# Output of a DFT surrogate for possibly hypothetical materials (not calculations)

We ran ML-r²SCAN+rVV10 with HSE06 band edges on a substitutional phosphorus impurity at the selenium site (PSe) in Ba6Se7 (P2_1/m) (remark: further charges may be stable) and found that its (1-/0) level relative to the valence band maximum is 1.18 eV.
We ran ML-hybrid DFT (HSE06) on a silicon antisite on the antimony site (SiSb) in Sr4Ba2SiGe2Sb18 (P-1) (remark: further charges may be stable) and found that its (1-/0) level relative to the valence band maximum is 0.06 eV.
When a substitutional tungsten impurity at the niobium site (WNb) in NbTa3Li4O12 (R3) is calculated with ML-DD-RSH-CAM (remark: further charges may be stable), the (1-/0) level relative to the valence band maximum is 5.03 eV.
When interstitial N in HfScH6C11N7 (P-1) is calculated with ML-r²SCAN with HSE06 band edges (remark: further charges may be stable), the (1-/0) level relative to the valence band maximum is 1.65 eV.
We ran ML-r²SCAN with HSE06 band edges on a substitutional lithium impurity at the zinc site (LiZn) in TaZn2N3 (Cmc2_1) (remark: further charges may be stable) and found that its (1-/0) level relative to the valence band maximum is 0.31 eV.
We ran ML-r²SCAN+rVV10 with HSE06 band edges on a substitutional zinc impurity at the tin site (ZnSn) in SnGeS3 (P2_1/c) (remark: further charges may be stable) and found that its (1-/0) level relative to the valence band maximum is 1.73 eV.
When a substitutional fluorine impurity at the phosphorus site (FP) in MgP4 (P2_1/c) is calculated with ML-r²SCAN with HSE06 band edges (remark: further charges may be stable), the (1-/0) level relative to the valence band maximum is 1.00 eV.
We ran ML-hybrid DFT (HSE06) on a substitutional chlorine impurity at the oxygen site (ClO) in Sc2O3 (Ia-3) (remark: further charges may be stable) and found that its (1-/0) level relative to the valence band maximum is 5.34 eV.
We ran ML-r²SCAN+rVV10 with HSE06 band edges on C on P's site in CdSbP (C2) (remark: further charges may be stable) and found that its (1-/0) level relative to the valence band maximum is 0.01 eV.
We ran ML-r²SCAN+rVV10 with HSE06 band edges on a selenium monovacancy (VSe) in Al2CoSe4 (R-3m) (remark: further charges may be stable) and found that its (1-/0) level relative to the valence band maximum is 1.20 eV.
When La on Hg's site in HgS (P63mc) is calculated with ML-r²SCAN+rVV10 with HSE06 band edges (remark: further charges may be stable), the (1-/0) level relative to the valence band maximum is 0.78 eV.
When a substitutional selenium impurity at the bromine site (SeBr) in AcBr3 (P6_3/m) is calculated with ML-DD-RSH-CAM (remark: further charges may be stable), the (1-/0) level relative to the valence band maximum is 2.76 eV.
When a substitutional carbon impurity at the phosphorus site (CP) in GaP (F-43m) is calculated with ML-r²SCAN with HSE06 band edges (remark: further charges may be stable), the (1-/0) level relative to the valence band maximum is 0.04 eV.
When an oxygen self-interstitial (O_i) in Zn2HfGeW2O12 (Pnc2) is calculated with ML-r²SCAN with HSE06 band edges (remark: further charges may be stable), the (1-/0) level relative to the valence band maximum is 2.60 eV.
When V on Sr's site in Sr4Hf3Sn3O16 (P-1) is calculated with ML-DD-RSH-CAM (remark: further charges may be stable), the (1-/0) level relative to the valence band maximum is 5.55 eV.
We ran ML-hybrid DFT (HSE06) on F on O's site in LiNbO3 (R-3) (remark: further charges may be stable) and found that its (1-/0) level relative to the valence band maximum is 4.49 eV.
We ran ML-r²SCAN+rVV10 with HSE06 band edges on a substitutional barium impurity at the tellurium site (BaTe) in Cd3MgTe4 (P-43m) (remark: further charges may be stable) and found that its (1-/0) level relative to the valence band maximum is 1.77 eV.
When a tellurium monovacancy (VTe) in HgBaTe2 (I-42d) is calculated with ML-r²SCAN+rVV10 with HSE06 band edges (remark: further charges may be stable), the (1-/0) level relative to the valence band maximum is 1.09 eV.
We ran ML-r²SCAN with HSE06 band edges on a substitutional titanium impurity at the lanthanum site (TiLa) in La2RaSi2O8 (Cm) (remark: further charges may be stable) and found that its (1-/0) level relative to the valence band maximum is 5.42 eV.
When a substitutional arsenic impurity at the selenium site (AsSe) in In6Se7 (P2_1/m) is calculated with ML-hybrid DFT (HSE06) (remark: further charges may be stable), the (1-/0) level relative to the valence band maximum is 0.00 eV.
We ran ML-r²SCAN with HSE06 band edges on a substitutional nitrogen impurity at the oxygen site (NO) in WTi5O13 (P-1) (remark: further charges may be stable) and found that its (1-/0) level relative to the valence band maximum is 1.28 eV.
We ran ML-hybrid DFT (HSE06) on Te on As's site in Ba2SrAs4 (Fdd2) (remark: further charges may be stable) and found that its (1-/0) level relative to the valence band maximum is 0.84 eV.
We ran ML-r²SCAN with HSE06 band edges on a substitutional boron impurity at the zirconium site (BZr) in ZrAl2GaMgN5 (R3m) (remark: further charges may be stable) and found that its (1-/0) level relative to the valence band maximum is 0.84 eV.
We ran ML-hybrid DFT (HSE06) on a substitutional phosphorus impurity at the selenium site (PSe) in SnPtSe (Pca2_1) (remark: further charges may be stable) and found that its (1-/0) level relative to the valence band maximum is 0.03 eV.
We ran ML-hybrid DFT (HSE06) on In on Sn's site in NiSn2O5 (Cmcm) (remark: further charges may be stable) and found that its (1-/0) level relative to the valence band maximum is 0.67 eV.
We ran ML-DD-RSH-CAM on interstitial H in BaNb2O6 (Pbam) (remark: further charges may be stable) and found that its (1-/0) level relative to the valence band maximum is 4.89 eV.
When a substitutional silicon impurity at the aluminum site (SiAl) in chalcopyrite AlCuTe2 is calculated with ML-hybrid DFT (HSE06) (remark: further charges may be stable), the (1-/0) level relative to the valence band maximum is 1.33 eV.
When Cr on Si's site in SiC (P63mc) is calculated with ML-r²SCAN with HSE06 band edges (remark: further charges may be stable), the (1-/0) level relative to the valence band maximum is 2.59 eV.
When a substitutional silver impurity at the cadmium site (AgCd) in Cd2GeSiP4 (I-4) is calculated with ML-hybrid DFT (HSE06) (remark: further charges may be stable), the (1-/0) level relative to the valence band maximum is 0.22 eV.
When a substitutional aluminum impurity at the hafnium site (AlHf) in SnHfSe3 (Pnma) is calculated with ML-hybrid DFT (HSE06) (remark: further charges may be stable), the (1-/0) level relative to the valence band maximum is 0.04 eV.
When a substitutional oxygen impurity at the fluorine site (OF) in Sr3GeF10 (Cmmm) is calculated with ML-r²SCAN with HSE06 band edges (remark: further charges may be stable), the (1-/0) level relative to the valence band maximum is 3.63 eV.
When a substitutional lithium impurity at the zinc site (LiZn) in Sn4Zn11O16 (R-3) is calculated with ML-DD-RSH-CAM (remark: further charges may be stable), the (1-/0) level relative to the valence band maximum is 1.09 eV.